Estimates, from a fitted model

# ML-estimated thermal conductivity [W/(m K)]; ML-estimated bulk modulus [GPa]; ML-estimated melting temperature [K]; ML-estimated formation energy [eV atom⁻¹]; ML-estimated hardness [GPa]
LiIn5O8 | 7.6, 149, 1890, -1.93, 7.3
Ho3In0.7La0.3O6 | 3.0, 151, 2332, -3.55, 9
Pr0.5Sm0.5S | 21, 69, 2274, -2.29, 3.1
sodium triselenide | 1.0, 21.4, 646, -0.77, 1.0
Tb0.005Sr1.995Nb2O7 | 1.4, 110, 1786, -3.19, 6.6
Se0.03Mo0.97 (Im-3m, cubic) | 90, 258, 2750, -0.02, 2.8
Gd2Nb5Te2ClO20 | 1.7, 95, 1515, -2.62, 6.3
MoSe1.28Te0.72 | 15, 45.7, 1453, -0.59, 2.8
ZrCdSiSbP2 | 2.2, 64, 1279, -0.52, 5.2
LaSSbSe2 | 0.9, 47.0, 1253, -1.31, 1.2
YBS (Pnma, orthorhombic) | 18, 116, 2074, -1.54, 9
ZnSiP1.19As0.81 (I-42d, tetragonal) | 12, 88, 1513, -0.37, 11
Nb2AgBi | 9, 114, 1403, 0.03, 2.8
Cs2AuCl5 | 0.62, 10.9, 655, -1.40, 0.78
Ca10FeSi3O17 | 2.8, 111, 1915, -3.24, 6.4
Ca2ScCu3SO6 | 1.7, 92, 1505, -2.18, 4.7
P3Ru | 22, 165, 1697, -0.58, 13
CeOAsSe2 | 0.9, 60, 1223, -1.74, 2.6
Ag0.01Cu2.99SbSe4 | 2.7, 62, 894, -0.23, 1.8
Na2Zn7Ga4Te14 | 1.5, 33.4, 1070, -0.58, 1.9
BeGeAs2 | 37, 78, 1392, -0.21, 9
Zr1.12Rh0.882Co0.098Sb0.9 (F-43m, cubic) | 7.9, 141, 1873, -1.01, 8
Lu2MoO6 | 3.1, 142, 1947, -3.10, 7.5
Al0.3In0.7As | 6.6, 64, 1277, -0.38, 4.4
SmAlPt (Pnma, orthorhombic) | 13, 112, 1859, -1.11, 5.7
Mn2Sn3 | 7.9, 62, 948, -0.08, 2.6
LiMnCo0.85Ni0.15O3 (P-6) | 3.2, 120, 1446, -1.86, 6.5
CsBiSeO | 0.60, 26.1, 963, -1.13, 1.1
ErNi0.7Co0.3Sb | 3.4, 98, 1687, -0.88, 5.6
LiAl0.15Zn0.85 | 48, 42.3, 755, -0.21, 2.3
Cu0.75Ag0.2InTe1.99Ge0.01 | 1.9, 40.9, 997, -0.31, 1.7
Cs2Zn3S4 | 1.1, 31.2, 1353, -1.22, 1.6